# Properties predicted by machine learning

Calculations on the junction between InxAl1−xSb (x = 0.5) and AlSb grown on In0.5Ga0.5Sb(001) with ML-HSE06 + SOC (remark: this method failed a lab check) yield an electron barrier from the first layer into the second of 0.10 eV.